# Surrogate-model predictions for real and hypothetical materials

According to ML-r2SCAN with HSE06's shift, a-Ge-O-N (N/(N+O) = 0.28) (remark: a learned potential made the glass; this method failed a lab check) has a predicted Tauc gap of 3.6 eV.

At the ML-r2SCAN with HSE06's shift level, a-Ta–N–Se (25 at.% Ta, 56 at.% N and 19 at.% Se) (remark: a learned potential made the glass; this method failed a lab check) shows a predicted Tauc gap of 2.5 eV.

According to ML-r2SCAN with HSE06's shift, a-Ge–Te–S (13 at.% Ge, 17 at.% Te and 70 at.% S) (remark: a learned potential made the glass; this method failed a lab check) has a predicted Tauc gap of 1.5 eV.

According to ML-r2SCAN with HSE06's shift, a-Hf-Zr-O-N (cation ratio Hf:Zr = 90:10, N/(N+O) = 0.82) (remark: a learned potential made the glass; this method failed a lab check) has a predicted Tauc gap of 2.8 eV.